Estimated by a model fitted to DFT

rhombohedral LaAlO3, vacancy on the oxygen site beside gallium substituting for aluminum
functional: ML-HSE06
defect-pair binding energy for Ga_Al(0) + v_O(+2) → Ga_Al–v_O(+2): 0.17 eV

wurtzite GaN [P63mc], Ge_Ga-Nb_Ga complex
functional: surrogate HSE06
binding energy (positive if they attract) (Ge_Ga(+1) + Nb_Ga(+2) → Ge_Ga–Nb_Ga(+3)): -0.88 eV

La2O3 [P-3m1], +2 state of Te substituting O and migrating via a O vacancy, hexagonal
functional: ML-predicted r2SCAN
kinetic barrier to long-range diffusion: 2.18 eV

wurtzite AlN [P63mc], nearest-neighbor pair of a Ni_Al substitution and As substituting for N
functional: estimated HSE06
remark: shallow levels aren't counted
transition level above valence band (-1/-2): 4.83 eV

cubic diamond (C), C at an interstitial site with substitutional O on the C site as its nearest neighbour
functional: ML-HSE06
association energy for O_C(-1) + C_i(0) → O_C–C_i(-1): 5.74 eV

anatase TiO2, P occupying one O site immediately neighbouring K at an interstitial site
functional: estimated HSE06
fixed-charge binding energy for P_O(+5) + K_i(+1) → P_O–K_i(+6): -0.34 eV

beta-Si3N4, Ga_Si-Mn_i complex
functional: ML-predicted HSE06
energy gain upon Ga_Si(-1) + Mn_i(-1) → Ga_Si–Mn_i(-2): -0.33 eV

Si2N2O [Cmc21], arsenic on the oxygen site paired with a missing oxygen atom
functional: ML-estimated HSE06
remark: shallow levels aren't counted
ε(+2/+1) referenced to the valence band edge: 1.17 eV

monoclinic ZrO2 [P21/c], Cl occupying one O site with one Sb atom in place of a host Zr atom as its nearest neighbour
functional: ML-estimated HSE06
remark: shallow levels aren't counted
ε(-1/-2) − E_V: 5.01 eV

Si-I, interstitial K next to interstitial N
functional: ML-estimated HSE06
fixed-charge binding energy for K_i(+1) + N_i(-1) → K_i–N_i(0): 1.21 eV

4H-SiC [P63mc], Ga_C-Cr_i complex
functional: ML-predicted HSE06
energy lowering upon pairing, Ga_C(-1) + Cr_i(+1) → Ga_C–Cr_i(0): 1.08 eV

zinc-blende GaSb [F-43m], substitutional Al on the Ga sublattice paired with F substituting for Sb
functional: surrogate HSE06
binding energy of the neutral pair: 0.55 eV